Predictions of a model fitted to DFT for known or invented materials (not simulated directly).

- Ca3Ga4Ge6 [C2/m], (201) surface: ML-r2SCAN meta-GGA surface energy 0.7 J/m²
- Mg2NbMoO6 [C2/m], (11-2) surface: ML-r2SCAN+rVV10 surface energy 1.5 J/m²
- tetragonal Li6Cd5GeSb4 [I-4, No. 82], (103) slab: ML-r2SCAN meta-GGA surface energy 0.5 J/m²
- monoclinic Dy2Co3Ge5 [C2/c, No. 15], (130) slab: ML-r2SCAN meta-GGA surface energy 1.3 J/m²
- rhombohedral Pm6In6Pt3Au13 [R3m, No. 160], (11-20) slab: ML-r2SCAN meta-GGA surface energy 1.0 J/m²
- hexagonal Ta3C [P6_3/mmc, No. 194], (10-11) slab: ML-r2SCAN meta-GGA surface energy 2.8 J/m²
- tetragonal NiPdIn4 [I4/mcm, No. 140], (112) slab: ML-DFT-LDA surface energy 1.0 J/m²
- cubic gadolinium digermanate (Gd2Ge2O7) [Fd-3m, No. 227], (211) slab: ML-r2SCAN meta-GGA surface energy 1.6 J/m²
- trigonal KLaCdCl6 [P-31c, No. 163], (10-12) slab: ML-r2SCAN+rVV10 surface energy 0.2 J/m²
- monoclinic Ba4GaNbO8 [P2_1/c, No. 14], (10-2) slab: ML-r2SCAN+U surface energy 0.7 J/m²
- tetragonal BaMgAl [I4/mmm, No. 139], (112) slab: ML-r2SCAN meta-GGA surface energy 0.6 J/m²
- orthorhombic Li3P3C3N [Pmmn, No. 59], (001) slab: ML-r2SCAN+rVV10 surface energy 0.3 J/m²